Estimated by a model fitted to DFT

Formula; Functional; Remark; Work of separation per unit area [J/m^2]
Pnma Cr3C2(001) on F-43m AlAs(110); ML-estimated r2SCAN+rVV10; this method failed a lab check: work of separation; 2.92